* Co2LaB2 (001) (I4/mmm): ML-RPBE adsorption energy of atomic nitrogen at the GGA-RPBE level -1.29 eV
* ZnHf3O (130) (Cmcm): an ML model of the study of adsorption in HSE06+D4 (starting from r²SCAN+rVV10's structures) HCOO adsorption energy (HSE06+D4) -3.75 eV
* Pd2Al (102) (Pnma): an ML model of the study of adsorption in HSE06 (starting from r²SCAN's structures) hydrogen adsorption energy calculated with the HSE06 hybrid functional -0.47 eV
* Sc3P2 (0001) (R-3m): ML-RPBE adsorption energy of atomic hydrogen at the GGA-RPBE level -1.12 eV
* Mg8Cd3Ge2As3P7 (C2), (100) surface: ML-RPBE DFT-RPBE CO adsorption energy -0.29 eV
* RuNa4O4 (001) (I4/m): ML-r²SCAN r2SCAN Ead(OH) 0.05 eV
* Pd2AuCa (110) (Cmcm): an ML model of the study of adsorption in HSE06+D4 (starting from r²SCAN's structures) H adsorption energy (HSE06+D4) -0.60 eV
* Ag2GaMnBa6 (10-2) (Pm): ML-RPBE adsorption energy of atomic hydrogen at the GGA-RPBE level -0.49 eV
* GaHgSc (10-12) (P63mc): an ML model of the study of adsorption in HSE06+D4 (starting from r²SCAN's structures) H adsorption energy (HSE06+D4) -0.71 eV
* Gd17Ta2 (001) (Fmmm): ML-RPBE adsorption energy of atomic hydrogen at the GGA-RPBE level -0.82 eV
* Pt9In17Nb3MnMg3 (001) (Pmmn): ML-r²SCAN Ead of F using r²SCAN -1.43 eV
* CdAl3HfSi3S3O9 (1-10) (P-1): an ML model of the study of adsorption in HSE06 (starting from r²SCAN's structures) sulfur adsorption energy calculated with the HSE06 hybrid functional -0.82 eV